Rough figures, taken from calculations and perturbed at random

Calculations on boron on a lattice site complexed with an interstitial manganese atom in c-silicon with approximate HSE06 yield a binding energy E$_{b}$ for neutral defects (positive if bound) of 1.44 eV.

Calculations on a missing hafnium atom complexed with a missing oxygen atom in monoclinic hafnium oxide with approximate HSE06 (remark: the host may rearrange around v_Hf–v_O(+1); the host may rearrange around v_Hf(-1)) yield a binding energy E$_{b}$ for (V$_{Hf}$-V$_{O}$)$^{•}$ from V$_{Hf}$′ + V$_{O}^{••}$ (positive if bound) of 2.21 eV.

Calculations on a beryllium-for-aluminum substitution complexed with a zinc-for-aluminum substitution in wurtzite aluminum nitride with approximate HSE06 yield a binding energy E$_{b}$ for (Be$_{Al}$-Zn$_{Al}$)$^{•}$ from Be$_{Al}^{×}$ + Zn$_{Al}^{•}$ (positive if bound) of -0.22 eV.

With approximate HSE06, we obtain for a germanium-for-gallium substitution complexed with a missing gallium atom in hexagonal gallium nitride a binding energy E$_{b}$ for (Ge$_{Ga}$-V$_{Ga}$)′′ from Ge$_{Ga}^{•}$ + V$_{Ga}$′′′ (positive if bound) of 1.34 eV.

With approximate HSE06, we obtain for a lanthanum-for-aluminum substitution complexed with an interstitial hydrogen atom in corundum (alumina) a binding energy E$_{b}$ for neutral defects (positive if bound) of -0.04 eV.